43.9In2O3-30.2SnO2-25.9ZrO2 glass (mol%) | ML-r²SCAN+rVV10 (remark: a learned potential made the glass) | Young's modulus E 115 GPa
non-crystalline Fe69B24Cr7 | ML-r2SCAN (remark: a learned potential made the glass; the modulus is about 15% above a fully relaxed glass's) | Young's modulus E 183 GPa
Al0.58Si0.42O0.38N0.887 glass | ML-r²SCAN+rVV10 (remark: a learned potential made the glass) | Young's modulus E 213 GPa
Hf0.55Al0.45O1.021N0.503 glass | ML-r²SCAN+rVV10 (remark: a learned potential made the glass) | Young's modulus E 167 GPa
non-crystalline Si–Y–B–O–N (21.3 at.% Si, 11.1 at.% Y, 8.6 at.% B, 33.1 at.% O and 26 at.% N) | ML-r²SCAN+rVV10 (remark: a learned potential made the glass) | Young's modulus E 115 GPa
75.8HfO2-11.2P2O5-8.1B2O3-5Li2O glass (mol%) | ML-r²SCAN+rVV10 (remark: a learned potential made the glass) | Young's modulus E 104 GPa
Li68Si6Te26 glass | ML-r²SCAN+rVV10 (remark: a learned potential made the glass) | Young's modulus E 37.0 GPa
78CaO-17ZnO-5GeO2 glass (mol%) | ML-r²SCAN+rVV10 (remark: a learned potential made the glass) | Young's modulus E 73 GPa